Estimated by a model fitted to DFT

We ran ML-predicted r²SCAN+rVV10 on Cmcm ScSi(010) on I4/mcm Ta2Si(211) and found that its interfacial work of separation is 3 J/m^2.